ML-r²SCAN+rVV10 predicts that a Nb2TeSe3(11-21) slab (P-6m2) has a surface energy of 0.7 J/m².

ML-r²SCAN predicts that Mg7CdZn16S24 (Pm) has a bulk modulus of 71 GPa.

ML-r²SCAN gives the rubidium palladium selenide RbPd4Se2 (Cmmm) an estimated band gap of 0.0 eV.

ML-r²SCAN predicts that amorphous Zn67In19Si14 oxide (remark: a learned potential made the glass) has a static dielectric constant of 12.

ML-HSE06 gives O vacancy in (N2H6)(C2O2N8) (P-1) (remark: further charges may be stable) a transition level above valence band (+1/0) of 0.6 eV.

ML-r²SCAN+rVV10 predicts that an Y5AsSe5(010) slab (C2/m) has a work function of 3.1 eV.

ML-r²SCAN gives Cs2AlGaO2F4 (Pbcm) a mean electron effective mass of 0.5 electron masses.

ML-HSE06 on a learned potential's paths gives F migration by the vacancy mechanism in Mn7MoW7NF43 (F-43m) (charge: -1, path: the easiest) a migration barrier of 0.5 eV.

ML-vdW-DF3-opt2 gives the hafnium magnesium sulfide HfMg3S4 (Pm) an estimated band gap of 0.0 eV.

ML-r²SCAN predicts that a neutral missing Se atom (V_Se) in copper platinum selenide CuPtSe2 (Pmna) (selenium-rich environment) has a formation energy of 2.6 eV.

ML-r²SCAN predicts that the (001) surface of TiAl2 (Cmcm) has a work function of 4.4 eV.

ML-r²SCAN gives an isolated Cr solute atom in fcc platinum a heat of solution from its element of -1.5 eV.

ML-r²SCAN+rVV10 with HSE06 band edges gives the cubic YSe (100)/monoclinic LuTaO4 (010) interface (remark: this method failed a lab check) an electron barrier of 0.5 eV.

ML-r²SCAN predicts that Dy3Al5FeGe2C2 (P-62m) has a plasma energy in r2SCAN of 2.0 eV.

ML-r²SCAN+rVV10 with HSE06 band edges gives TiAl(101) on Cu2O(111) (cuprite structure) an electron barrier of 0.8 eV.

ML-r²SCAN+rVV10 gives Ac3Y3Zn2Si4C3 (Pmn21) a bulk modulus of 83 GPa.

ML-r²SCAN gives the strontium niobium oxide Sr3Nb4O12 (Im-3m) a resistivity at 300 K of 18 μΩ cm.

ML-r²SCAN+U predicts that the lithium barium vanadium fluoride LiBaVF6 (P1) has an estimated band gap of 1.9 eV.

ML-HSE06 gives AgFe(SO4)2 (C2/m) an electronic permittivity of 3.2.

an ML model of the study of a defect (r²SCAN, against HSE06's band edges) gives interstitial O (O_i) in Cu2MgSiTe2S2 (P21/c) (remark: further charges may be stable) a defect's formation energy in mid-gap, under the growth that favours it of 2.4 eV.

ML-r²SCAN+U+rVV10 gives KBaCoCl5 (C2/c) a mean electron effective mass of 29 electron masses.

ML-HSE06 gives Cs4ZnBiSb (R3m) an estimated band gap of 1.2 eV.

an ML model of a dielectric-dependent hybrid + spin-orbit coupling predicts that the interface of Sr0.5Ca0.5SnO3 with KTaO3 (substrate: SrHf0.5Ti0.5O3(001)) (remark: this method failed a lab check) has an electron barrier from the first layer into the second of -0.3 eV.

ML-r²SCAN gives amorphous Ti33.9Ca2.6B1.1O43N19.3 (remark: a learned potential made the glass) a static dielectric constant of 33.

ML-r²SCAN predicts that amorphous Zr30B28Ta21Fe21 (remark: a learned potential made the glass) has a density of 9.1 g/cm³.

ML-r²SCAN predicts that amorphous Zr70Al18Ta12 oxynitride with 20% N (remark: a learned potential made the glass) has a static dielectric constant of 23.

ML-r²SCAN gives ZrC (Fm-3m) a mean linear thermal expansion at 300 K of 6 ppm/K.

ML-r²SCAN+rVV10 with HSE06 band edges predicts that the Sr-terminated SrHfO3 (010) (orthorhombic perovskite structure)/Au (001) interface has an electron barrier of 3.4 eV.

ML-HSE06, on the structure from r²SCAN predicts that CsRb3Sn2S2O4 (P-1) has an electronic permittivity of 3.0.

ML-evGW0 gives LiLa3Pu3Sn3Se14 (P1) an estimated band gap of 0.8 eV.

ML-r²SCAN+rVV10 predicts that a neutral Sn vacancy in Sr14Ga4Sn9Sb9 (P-1) (Sn-rich) has a formation energy of 0.7 eV.

ML-r²SCAN+D4 predicts that SiGeMoO7 (Pc) has a bulk modulus of 80 GPa.